ML estimates for possibly hypothetical materials (not calculations):

Calculations on TiN (001) deposited on Al-ended Nb2AlC (0001) with ML-r2SCAN+rVV10 (remark: this method failed a lab check) yield a work of separation of 1.79 J/m². With ML-r²SCAN, we obtain for a-SiO2/(Pr,Ag)O_x/a-HfO2 (Pr:Ag = 75:25 in the interlayer) (remark: a learned potential made the glass; this method failed a lab check; the HfO2 is largely crystalline) a threshold shift of -0.795 V.